Machine-learning estimates (not first-principles results)

ML-r2SCAN shifted to the HSE06 gap gives NaZn4V3O12 [I-42d] an ideal solar cell efficiency for a 0.5 μm thick absorber with direct absorption only of 0.1 %.
ML-DFT-r2SCAN gives the Tb2(CN2)3(100) surface [C2/m] a direction-averaged surface stress (tensile positive) of 0.77 N/m.
ML-DFT-r2SCAN gives Ra3Ca4Ti2PtO13 [Cmce] (calculated at 300 K) a percentage contribution of tunneling to thermal conductivity of 19.6.
ML-r2SCANh gives K2BaCuGaB3 [Pmn21] a mass density of 2.89 g/cm3.
ML-HSE06+SOC predicts that the junction between Ga0.25In0.75As and In0.0625Al0.0625Ga0.875Sb grown on In0.6875Ga0.3125As(001) has an estimated E_g(second layer) of 0.64 eV.
ML-DFT-r2SCAN predicts that ZnBeSi2N4 [I-4] has a net magnetization of 0.000 μB per atom.
ML-DFT-r2SCAN predicts that AgInF4 [P2_1/c] has an estimated dE_g/d ln V of 2.10 eV.
ML-DFT-r2SCAN predicts that Hf2As2S [P-3m1] has a highest Γ-point LO phonon wavenumber of 305 cm^-1.
ML-DFT-r2SCAN gives Ta3InC2 [P6_3/mmc] a longitudinal sound velocity of 5.52 km/s.
ML-r2SCAN+U predicts that CaFeIrO4 [P4122] has an effective hole mass for density of states calculations of 7.3 m0.
ML-DFT-r2SCAN predicts that BiLiSeS [P21] has a stabilisation energy of the hole polaron of 42 meV.
ML-DFT-r2SCAN gives Nd2Mn2Ni15 [R-3m] (remark: 4f moments left out) a spin polarization at E_F of -60 %.